{"compound": "ordered Sr0.5Ca1.5Au", "space_group": "#12", "method": "ML-r²SCAN", "ρλ along the worst axis [×10⁻¹⁶ Ω m²]": 31.1}
{"compound": "Ru5ZnGa6", "space_group": "Immm", "method": "ML-r²SCAN", "ρλ along the worst axis [×10⁻¹⁶ Ω m²]": 31.2}
{"compound": "SiIrZn6", "space_group": "#69", "method": "ML-r²SCAN", "ρλ along the worst axis [×10⁻¹⁶ Ω m²]": 20.5}
{"compound": "Ba8PdAu2N", "space_group": "#65", "method": "ML-r²SCAN", "ρλ along the worst axis [×10⁻¹⁶ Ω m²]": 60}
{"compound": "P5Ir3Pt2Rh5O30", "space_group": "#163", "method": "ML-r²SCAN", "ρλ along the worst axis [×10⁻¹⁶ Ω m²]": 212}
{"compound": "CaHf2Fe6Si6", "space_group": "P-3m1", "method": "ML-r²SCAN", "ρλ along the worst axis [×10⁻¹⁶ Ω m²]": 85}
{"compound": "WCrP", "space_group": "#189", "method": "ML-r²SCAN", "ρλ along the worst axis [×10⁻¹⁶ Ω m²]": 25.4}
{"compound": "Ba2PIrSi2", "space_group": "P-4m2", "method": "ML-r2SCAN+rVV10", "ρλ along the worst axis [×10⁻¹⁶ Ω m²]": 149}
{"compound": "Zr3FeAl3As2", "space_group": "P-62m", "method": "ML-r²SCAN", "ρλ along the worst axis [×10⁻¹⁶ Ω m²]": 39.9}
{"compound": "ZrPdAl", "space_group": "#189", "method": "ML-r²SCAN", "ρλ along the worst axis [×10⁻¹⁶ Ω m²]": 123}
{"compound": "Zr2TiCuS", "space_group": "P4/mmm", "method": "ML-r²SCAN", "ρλ along the worst axis [×10⁻¹⁶ Ω m²]": 26.6}
{"compound": "Sr3Ni12Ag", "space_group": "#59", "method": "ML-r²SCAN", "ρλ along the worst axis [×10⁻¹⁶ Ω m²]": 30.7}
{"compound": "La8Sn8Ru8CN3", "space_group": "I-4m2", "method": "ML-r²SCAN", "ρλ along the worst axis [×10⁻¹⁶ Ω m²]": 64}
{"compound": "V4InTe2Pt14Rh2", "space_group": "#123", "method": "ML-r²SCAN", "ρλ along the worst axis [×10⁻¹⁶ Ω m²]": 57}
{"compound": "Fe2Rh3Zn", "space_group": "P4/mmm", "method": "ML-r²SCAN", "ρλ along the worst axis [×10⁻¹⁶ Ω m²]": 27.6}
{"compound": "Sc2IrLaGa4", "space_group": "#38", "method": "ML-r²SCAN", "ρλ along the worst axis [×10⁻¹⁶ Ω m²]": 24.1}